Estimates for ideal, clean interfaces

We ran ML-predicted r2SCAN+rVV10 on TaP(101) (I41md) on Ti5Al2C3(0001) (R-3m) and found that its work per unit area to separate the interface into two free surfaces is 4.27 J/m^2.
When LaMg3(110) (Fm-3m) on SrZrO3(110) (Pm-3m) is calculated with ML-predicted r2SCAN+rVV10 (remark: this method failed a lab check: work of separation), the work per unit area to separate the interface into two free surfaces is 1.42 J/m^2.
We ran ML-predicted r2SCAN+rVV10 on RuIn3(001) (P42/mnm) on LiCl(100) (Fm-3m) and found that its work per unit area to separate the interface into two free surfaces is 0.32 J/m^2.
When RhSi(100) (P213) on Cu(100) (Fm-3m) is calculated with ML-predicted r2SCAN+rVV10, the work per unit area to separate the interface into two free surfaces is 2.92 J/m^2.
We ran ML-predicted r2SCAN+rVV10 on TaIrTe4(001) (Pmn21) on Li2S(110) (Fm-3m) (remark: this method failed a lab check: work of separation) and found that its work per unit area to separate the interface into two free surfaces is 0.3 J/m^2.
We ran ML-predicted r2SCAN+rVV10 on ThSe(100) (Fm-3m) on BaZnO2(01-12) (P3121) (remark: this method failed a lab check: work of separation) and found that its work per unit area to separate the interface into two free surfaces is 1.66 J/m^2.
We ran ML-predicted r2SCAN+rVV10 on TbTe(100) (Fm-3m) on Ge(100) (Fd-3m) (remark: this method failed a lab check: work of separation) and found that its work per unit area to separate the interface into two free surfaces is 1.15 J/m^2.
When a film of Na(110) on Ta2Si(101) is calculated with ML-predicted r2SCAN+rVV10 (remark: this method has passed no lab check, and failed one on pairs that react), the reversible work per unit area to separate the interface into two free surfaces is 1.21 J/m^2.